Machine-learning estimates, not calculations

formula & space group & case & theory & result \\
\hline
CaF2 & Fm-3m & gallium on the calcium site paired with a vacant fluorine site & ML-predicted HSE06 & binding energy for Ga_Ca(-1) + v_F(-1) → Ga_Ca–v_F(-2) 1.11 eV \\
ZB GaAs & - & nearest-neighbour configuration of one P atom in place of a host Ga atom and a single Te atom replacing As & ML-predicted HSE06 & binding energy in the neutral charge state 0.62 eV \\
bulk 2H-WSe2 & - & Ga on W's site next to Hf on W's site & ML-predicted HSE06 & neutral binding energy 0.66 eV \\
monoclinic HfO2 & - & interstitial Fe beside substitutional Ca on the Hf sublattice & ML-estimated HSE06 & reaction energy gain for Ca_Hf(-1) + Fe_i(+3) → Ca_Hf–Fe_i(+2) 2.36 eV \\
diamond & - & bismuth replacing a carbon atom paired with sulfur on the carbon site & estimated HSE06 & binding energy for Bi_C(-1) + S_C(0) → Bi_C–S_C(-1) 2.45 eV \\
4H-SiC & #186 & C-site vanadium next to C-site Ge & estimated DFT-HSE06 & complex binding energy (neutral pair from neutral constituents, energy cost of separating the pair) 0.1 eV \\
B3 AlAs & - & nearest-neighbor pair of Mo substituting for Al and Ga at an Al site & ML-estimated HSE06 & energy lowering upon pairing, Ga_Al(0) + Mo_Al(0) → Ga_Al–Mo_Al(0) 0.06 eV \\
zinc-blende GaSb & - & Cd on Ga's site next to interstitial K & ML-predicted HSE06 & binding energy (positive if they attract) (Cd_Ga(-1) + K_i(+1) → Cd_Ga–K_i(0)) 0.37 eV \\